formula	space group	system	functional	result
HgZn2C3N6	F222	-	ML-r2SCAN+rVV10	cell volume per atom 13.4 A^3/atom
GaAl5O9	P4/m	-	ML-r²SCAN	effective mass of holes in the a–b plane 4.2 m_0
TaSeN	P21/c	-	ML-r²SCAN	estimated dE_g/d ln V 1.19 eV
palladium gallium rhodium oxide (PdGaRhO6)	P4_2nm	at a temperature of 300 K	ML-r²SCAN	upper cut-off frequency enclosing 50% of the integrated spectral thermal conductivity κ(ω) 86.2 1/cm
BaF2 (110)/CdO (100) junction	-	-	ML-r2SCAN+rVV10	interface dipole -1.14 eV
Rh3Ru4Ir8Sn2U2	R-3m	-	ML-r²SCAN	real relative permittivity (n² − k²) at 633 nm -8.1
Mg-Sc compound Mg5Sc3	P4/mmm	-	ML-r²SCAN	reflectivity (450 nm) 65.5 %
Sc2P3	R-3m	-	ML-r²SCAN	energy of the lowest-lying plasmon 18.1 eV